Learned estimates of DFT results for real and hypothetical materials (not first-principles results).

indium in tantalum at 600 K by ML-r2SCAN meta-GGA -> free energy of segregation to grain boundaries -0.36 eV
rhombohedral BeB31ON31 (#160), Na-for-Be substitution (NaBe) by ML-PBE0 (remark: further charges may be stable) -> transition level above valence band (0/-1) 0.93 eV
triclinic Sc2BaSiTeH4O7 (#2), Te-on-Si antisite defect (TeSi), at the defect's most favorable μ limit by ML-r²SCAN with HSE06 band edges (remark: further charges may be stable) -> formation energy with Fermi level in mid gap 2.74 eV
amorphous La0.57Al0.32B0.11O1.5 by ML-r²SCAN+rVV10 (remark: a learned potential made the glass) -> density 5.17 g/cm³
amorphous Lu0.55Mg0.25Ge0.2O1.475 by ML-r²SCAN with HSE06's shift (remark: a learned potential made the glass; this method failed a lab check) -> estimated Tauc gap 4.70 eV
tetragonal Mn2Au (110)/α-B6O (0001) junction by ML-r²SCAN+rVV10 (remark: this method failed a lab check) -> work of separation 3.27 J/m²
Tl(0001) on Sn-ended CaSnO3(010) (orthorhombic perovskite structure) by ML-r²SCAN+rVV10 (remark: this method failed a lab check) -> work of separation 0.93 J/m²
tetragonal Ga2Pd9Nb (#123) by ML-r2SCAN meta-GGA -> phonon-limited resistivity at 300 K 33.9 μΩ cm
cubic MgKF3 (#221), O-for-F substitution (OF) by ML-r²SCAN with HSE06 band edges (remark: further charges may be stable) -> transition level above valence band (+1/0) 1.63 eV
amorphous Ti0.44Nb0.32Zr0.24O2.16 by ML-r²SCAN with HSE06's shift (remark: a learned potential made the glass; this method failed a lab check) -> estimated Tauc gap 4.14 eV
tetragonal Mo5Se4(110) (#87) by ML-r2SCAN meta-GGA -> work function 3.95 eV
amorphous Sn0.82Ga0.15Ta0.03O1.94 by ML-r²SCAN with HSE06's shift (remark: a learned potential made the glass; this method failed a lab check) -> estimated Tauc gap 2.40 eV
rhombohedral Ti4HfSr5O15 (#166) by ML-HSE06 hybrid DFT -> estimated band gap 3.58 eV
monoclinic SnCdAg2Se2S2 (#5), Al-for-Sn substitution (AlSn), at the defect's most favorable μ limit by ML-r²SCAN with HSE06 band edges (remark: further charges may be stable) -> formation energy with Fermi level in mid gap 0.63 eV
tetragonal SnO2 (100)/rhombohedral Fe2O3 (10-11) interface, coincidence cell 3 by ML-r²SCAN+rVV10 with HSE06 band edges -> valence offset (film less substrate) -1.18 eV
La6Sr13Zn4 (Im-3m) by ML-r2SCAN meta-GGA -> energy of formation -0.01 eV/atom